Estimates, from a fitted model

For each compound: ML-estimated thermal conductivity [W m⁻¹ K⁻¹]; ML-estimated compression modulus [GPa]; ML-estimated Young modulus [GPa]; ML-estimated highest phonon frequency [cm⁻¹]
Li₅GeAs₃ (P2₁/c, no. 14), 3.40 37.1 67 410
ordered Na₁.₅Li₀.₅Se, 2.79 28.5 43.1 290
K₅CsS₃, 1.61 20.7 24.2 190
chalcopyrite magnesium germanium diphosphide, 21.3 71 87 400
As2F6, 1.29 9.1 16.8 690
NaTiH2SBr3O4, 1.25 16.9 24.0 2200
AlHS, 9.2 21.4 42.7 1800
YAsPt (F-43m, no. 216), 5.3 129 138 200